Compound & Space group & System & Functional & Remark & Result \\
\hline
Pt6Cu5Au & Immm & (010) surface & ML-DFT (r2SCAN) & - & electron work function 5.28 eV \\
junction between GaSb0.875As0.125 and GaSb0.625As0.375 grown on AlAs0.625Sb0.375(110) & - & - & ML-HSE06+SOC & this method failed a lab check & valence band offset ΔEv (positive if lower in GaAs0.375Sb0.625) 0.25 eV \\